Machine-learning estimates for possibly hypothetical materials (not calculations):

Calculations on a Ti₃Pt₅/ZnSe(110) stack with ML-r²SCAN with HSE06 band edges (remark: this method failed a lab check) yield an Ec − EF at the interface of 0.8 eV. Calculations on amorphous Mg36Ba32Fe32 oxide with ML-DFT (r2SCAN) (remark: a learned potential made the glass) yield a static relative permittivity εr of 13.